Surrogate-model predictions

When Cmcm ScGe(010) on P63/mmc Ti2AlN(0001) is calculated with ML-predicted r2SCAN+rVV10, the interfacial work of separation is 3.1 J m-2.
We ran ML-predicted r2SCAN+rVV10 on BaMoO<sub>4</sub>(001)/LiF(100) and found that its interfacial work of separation is 0.5 J m-2.